# Neural-network predictions

Compound & Space group & System & Functional & Remark & Result \\
\hline
Rh(111) on SrSnO3(001) (orthorhombic perovskite structure) & - & - & ML-r²SCAN+rVV10 & this method failed a lab check & work of separation (WoS) 1.92 J/m^2 \\
amorphous germanium-tellurium-selenium (3 at.% Ge, 87 at.% Te and 10 at.% Se) & - & - & ML-r²SCAN with HSE06's shift & a learned potential made the glass; this method failed a lab check & predicted optical band gap (Tauc) 0.51 eV \\
hexagonal ScIr$_{2}$In$_{6}$ & P6/mmm, no. 191 & - & ML-r2SCAN & - & formation energy per atom -0.28 eV/atom \\
Ag2SnTeS2 & Cmc21 & - & ML-r²SCAN+rVV10 & - & electron effective mass 0.115 m_e \\
monoclinic Li$_{2}$Sn$_{2}$AsO$_{5}$ & P2$_{1}$/c, no. 14 & - & ML-r2SCAN & - & formation energy per atom -1.69 eV/atom \\
protactinium(110)/SmSI(0001) interface & - & - & ML-r²SCAN+rVV10 with HSE06 band edges & this method failed a lab check; 4f levels left out & electron barrier height 0.27 eV \\
trigonal LiZn$_{3}$Bi$_{2}$S$_{6}$(0001) surface & P3m1, no. 156 & - & ML-r²SCAN+rVV10 & - & surface energy σ 0.37 J/m^2 \\
monoclinic LaTa$_{2}$NbN$_{6}$ & C2/m, no. 12 & - & ML-HSE06 & - & predicted energy band gap 2.02 eV \\
NiP3 on SiGe(001) & - & - & ML-r2SCAN & - & energy per unit interface area 0.70 J/m^2 \\
monoclinic boron trioxide & Cc, no. 9 & temperature: 300 & ML-r2SCAN & - & Tr(κ$_{L}$)/3 of the isotopically pure material at 300 K (BTE, r2SCAN functional) 98 W/mK \\
HfAl3 on SiGe(001) & - & - & ML-r2SCAN & - & energy per unit interface area 1.07 J/m^2 \\
Co$_{2}$FeAl(100)/strontium fluoride (111) interface & - & - & ML-r²SCAN+rVV10 with HSE06 band edges & this method failed a lab check & electron barrier height 2.37 eV \\
orthorhombic SrHgSbSe$_{4}$ & Ama2, no. 40 & - & ML-r²SCAN+rVV10 & - & compression modulus 32.2 GPa \\
interface between iridium(001) and diamond-type carbon(001) & - & - & ML-r²SCAN+rVV10 with HSE06 band edges & - & electron barrier height 4.47 eV \\
amorphous arsenic-tellurium (56 at.% As and 44 at.% Te) & - & - & ML-r²SCAN+rVV10 & a learned potential made the glass & energy of formation ΔE$_{f}$ 0.13 eV/atom \\
SrMg2P2 & P-3m1 & (0001) surface, from the bulk band edges & ML-r2SCAN & - & VBM depth below vacuum 3.93 eV \\